Surrogate-model predictions

monoclinic hafnium dioxide in P2₁/c, complex formed by the fluorine interstitial and silver on the hafnium site
functional: ML-predicted HSE06
binding energy (positive if they attract) (between neutral defects): 1.31 eV

lanthanum aluminum oxide in R3̄c, interstitial chromium (Crᵢ) diffusion, rhombohedral, neutral
functional: estimated r2SCAN
migration barrier: 1.33 eV